Estimated by a model fitted to DFT

formula & functional & remark & W$_{sep}$ [J m-2] \\
\hline
MoP$_{2}$(021) with a fcc Co(111) overlayer & ML-estimated r2SCAN+rVV10 & - & 3.31 \\
TaS$_{2}$(0001) with a Fe$_{3}$Al(100) overlayer & ML-estimated r2SCAN+rVV10 & - & 2.56 \\
Tl(0001) on ScN(001) (rock salt structure) & ML-estimated r2SCAN+rVV10 & this method failed its lab check & 0.67 \\
Fm-3m LuS(100) on Pmmn Cu3Ge(001) & ML-estimated r2SCAN+rVV10 & - & 1.82 \\
R-3m KDyS2(10-14) on Pnma LaAsTe(001) & ML-estimated r2SCAN+rVV10 & - & 0.76 \\
PtF$_{4}$(110) with a Tm$_{2}$O$_{2}$S(0001) overlayer & ML-estimated r2SCAN+rVV10 & - & 1.14 \\
W$_{2}$C(010) with a Na(110) overlayer & ML-estimated r2SCAN+rVV10 & - & 1.88 \\
Ru(10$\bar{1}$0) with a K(110) overlayer & ML-estimated r2SCAN+rVV10 & - & 1.39 \\
Ca$_{3}$SiO(110) with a Cu(111) overlayer & ML-estimated r2SCAN+rVV10 & this method failed a lab check: work of separation & 1.8 \\
CuPd(110) on a ZnWO$_{4}$(010) (wolframite structure) substrate & ML-estimated r2SCAN+rVV10 & this method failed a lab check: a work of adhesion's change between two substrates & 0.92 \\
Fm-3m Cu(100) on P63/mmc CuScO2(11-20) & ML-estimated r2SCAN+rVV10 & this method failed a lab check: work of separation & 1.27 \\
I4/mmm Gd2BiO2(103) on P4/mmm MnIr(110) & ML-estimated r2SCAN+rVV10 & - & 2.32 \\
I41/amd Sn(110) on Fd-3m Fe3O4(100) & ML-estimated r2SCAN+rVV10 & - & 1.04 \\
ilmenite-type CaSnO$_{3}$(10$\bar{1}$4) with a ZrRh$_{3}$(110) overlayer & ML-estimated r2SCAN+rVV10 & this method failed a lab check: work of separation & 2.37 \\
MgCu$_{2}$(111) with a monoclinic MoO$_{2}$(10$\bar{1}$) overlayer & ML-estimated r2SCAN+rVV10 & - & 2.3 \\
Ba$_{2}$Nb$_{5}$O$_{9}$(001) with an YbSi$_{2}$(10$\bar{1}$1) overlayer & ML-estimated r2SCAN+rVV10 & - & 1.08 \\